# Surrogate-model predictions for real and hypothetical materials (not calculations)

ML-r2SCAN meta-GGA run on monoclinic Cs3P2O3F7 (P2/m, no. 10) finished: Δn = 0.019
ML-r2SCAN meta-GGA run on TbNbC2 (Pnma) finished: interband contribution to ε2 at 3 eV = 11.6
ML-r2SCAN meta-GGA run on IrIn3 (Pm-3m) finished: RMS Fermi velocity = 7.16 ×10⁵ m/s
ML-r2SCAN meta-GGA run on Li4GeTe4 (P42/n) finished: effective mass of conduction electrons within the a–b plane = 0.60 m₀
ML-r2SCAN+U run on cubic Na2CrBr4 (P-43m, no. 215) finished: E(VB) − E(VB−1) in the spin channel of the valence-band maximum = 0.098 eV
ML-r2SCAN meta-GGA run on Tb3AgSnS7 (P4/nbm) finished: phonon cutoff frequency = 401 cm⁻¹
ML-r2SCAN meta-GGA run on orthorhombic Hf3ZrZn2 (Fmm2, no. 42) finished: lowest plasmon frequency = 16.4 eV
ML-r2SCAN+rVV10 run on monoclinic Sr2AlGeAs (P21/m, no. 11) finished: energy distance from the lowest conduction band to the next = 0.13 eV
ML-r2SCAN meta-GGA run on hexagonal La3AlCrS7 (P63, no. 173) finished: highest piezoelectric harvester figure of merit = 5.72 GPa
ML-r2SCAN+rVV10 run on rhombohedral SbAs3Te6 (R3m, no. 160) finished: energy distance from the lowest conduction band to the next = 0.11 eV
ML-r2SCAN meta-GGA run on monoclinic Cu8Ge8O7N8S (Cm, no. 8) finished: hydrostatic d coefficient magnitude = 3.38 pC/N
ML-r2SCAN+rVV10 run on orthorhombic La3PdBi (Pnma, no. 62) finished: minimum plasma frequency = 1.13 eV